Values estimated by a neural network (not calculations):

Q: What does ML-HSE06 give for KNaS2O7 (P2_1/c)?
A: The predicted E_g (with SOC) is 7.40 eV.

Q: What does ML-r2SCAN+U give for SrBaPtO4 (P-1)?
A: The second-order elastic constant C13 is 65 GPa.

Q: What does ML-r2SCAN+rVV10 with HSE06 band edges give for a Cd-on-In antisite defect (CdIn) in AgCd2InSe4 (I-42m) (in the growth that favours it most) (remark: further charges may be stable)?
A: The formation energy E_f of the defect with charge +1 for a Fermi level at the top of the valence band is 1.61 eV.

Q: What does ML-r2SCAN shifted to the HSE06 gap give for Rb9Ta4P3S3O19 (P2_1/m)?
A: The η_max of an ideal 0.5 μm thick solar cell (direct transitions only) is 0.0 %.

Q: What does ML-r2SCAN+rVV10 with HSE06 band edges give for a vacant H site (VH) in C6H7YO2Se (Pc) (remark: further charges may be stable)?
A: The charge-state transition level (0/-1) under the CBM is 1.73 eV.

Task: estimate the ML-r²SCAN result for MgBeO2 (I-42d) (at 300 K).
Answer: thermal-conductivity-weighted median phonon lifetime 8.8 ps

Task: estimate the ML-r²SCAN result for Y2Tm2Zn3Ga3Pd2 (P6/mmm).
Answer: cell volume per atom 19.2 Å^3/atom

Task: estimate the ML-r²SCAN result for Sr7DyTl14Ge8Pt (Pca2_1).
Answer: DOS(E_F) 0.283 per eV per atom